Surrogate-model predictions for real and hypothetical materials (not simulated directly)

[ML-RPBE] Sm3Cu2Sn3(110) slab (#63): DFT (RPBE) adsorption energy for C* = 2.68 eV
[ML-RPBE] HfTa2C(11-23) slab (#166): DFT (RPBE) adsorption energy for C* = 0.37 eV
[ML-RPBE] Rh8Zn5B4(010) slab (#65): DFT (RPBE) adsorption energy for C* = 2.56 eV
[ML-r2SCAN] Lu2OsAl4Ti2(001) slab (#139): adsorption energy of OH calculated with the r²SCAN functional = -1.98 eV
[ML-RPBE] ScGe3 (Pm-3m), (111) surface: DFT (RPBE) adsorption energy for N* = 0.41 eV
[an ML model of the study of adsorption in HSE06+D4 (starting from r2SCAN's structures)] Cu16AlB15Se32(110) slab (#82): ΔE_ads of O (HSE06-D4) = 0.62 eV
[ML-r2SCAN] PbTi2O6(10-1) slab (#12): r²SCAN ΔE_ads(O) = 2.98 eV
[an ML model of the study of adsorption in HSE06+D4 (starting from r2SCAN's structures)] Sc6GeSe5 (C2/m), (001) surface: NH3 adsorption energy (HSE06+D4) = -1.17 eV
[an ML model of the study of adsorption in HSE06+D4 (starting from r2SCAN's structures)] Ca2Rh5Si4(110) slab (#69): CO adsorption energy (HSE06+D4) = -2.22 eV
[ML-RPBE] Ti8Fe9Sb2(10-11) slab (#166): DFT (RPBE) adsorption energy for H* = -0.79 eV
[ML-RPBE] Sr5Ag2Au (I4/mcm), (312) surface: DFT (RPBE) adsorption energy for N* = -0.48 eV
[ML-BEEF-vdW, on RPBE's structures] Mo2TiB2 (Immm), (112) surface: E_ads of CO (BEEF-vdW) = -1.98 eV
[ML-r2SCAN] Cu3Ru3Ga2 (R3m), (11-20) surface: r²SCAN ΔE_ads(F) = -0.63 eV
[an ML model of the study of adsorption in HSE06 (starting from r2SCAN's structures)] CaPt12Cu21Mg2(11-20) slab (#148): HSE06 ΔE_ads(H) = -0.72 eV
[an ML model of the study of adsorption in HSE06+D4 (starting from r2SCAN's structures)] CrW2TeO12(321) slab (#1): CO adsorption energy (HSE06+D4) = -0.98 eV
[ML-RPBE] Ta3CrAu6Se11(211) slab (#83): RPBE Ead(CO) = -0.74 eV
[an ML model of the study of adsorption in HSE06+D4 (starting from r2SCAN's structures)] ScMgAuAl(311) slab (#216): CO adsorption energy (HSE06+D4) = -1.74 eV
[ML-RPBE] LaZn2Al2(112) slab (#139): DFT (RPBE) adsorption energy for O* = -1.52 eV
[an ML model of the study of adsorption in HSE06+D4 (starting from r2SCAN's structures)] W3B4 (Immm), (112) surface: ΔE_ads of H (HSE06-D4) = -0.44 eV
[ML-RPBE] Li4O3Ga(101) slab (#121): DFT (RPBE) adsorption energy for H* = -0.12 eV
[an ML model of the study of adsorption in HSE06+D4 (starting from r2SCAN's structures)] RbNaAl2Ru2(110) slab (#12): ΔE_ads of F (HSE06-D4) = -1.97 eV
[an ML model of the study of adsorption in HSE06+D4 (starting from r2SCAN's structures)] Ti2Ta4Nb(10-11) slab (#165): ΔE_ads of H (HSE06-D4) = -1.22 eV
[an ML model of the study of adsorption in HSE06 (starting from r2SCAN's structures)] Mo5N2(100) slab (#15): HSE06 ΔE_ads(H) = -0.70 eV
[ML-RPBE] TaCo7(111) slab (#225): RPBE Ead(CO) = -1.67 eV